C12H10O2S2 (P2_1/c) / ML-r2SCAN+rVV10 / effective hole mass 5.2 m₀
ZrC glass (atomic ratio Zr:C = 50:50, 1.868 g/cc) / ML-r2SCAN+rVV10 (remark: a learned potential made the glass) / formation energy relative to the pure elements -0.40 eV/atom
aluminum strontium silicon oxide glass (Sr/(Al+Sr+Si) = 0.33, Si/(Al+Sr+Si) = 0.11) / ML-r2SCAN meta-GGA (remark: a learned potential made the glass) / energy of formation (E_form) -3.18 eV/atom
Bi2PdO4 (P4/ncc) / ML-r2SCAN meta-GGA / electron effective mass m* 0.72 m₀
Ga (010) deposited on ZnO (11−20) / ML-r2SCAN+rVV10 (remark: this method failed a lab check) / work of separation W_sep 1.32 J m⁻²
non-crystalline Ti-B-Al (11 at.% B and 10 at.% Al, balance Ti) / ML-r2SCAN meta-GGA (remark: a learned potential made the glass) / formation energy relative to the pure elements -0.09 eV/atom
AlMgPO (P2), N_O defect / ML-HSE06 hybrid DFT (remark: further charges may be stable) / (0/-1) CTL above the VBM 0.36 eV
amorphous W50Co33B13Zr4 / ML-r2SCAN meta-GGA (remark: a learned potential made the glass) / density (d) 14.76 g/cm³